Rough figures, taken from calculations and perturbed at random

4H-SiC (space group P63mc), nitrogen atom at an interstitial site beside a phosphorus atom occupying a carbon site / approximate HSE06 / ε(+2/0) measured down from the conduction band edge: 2.38 eV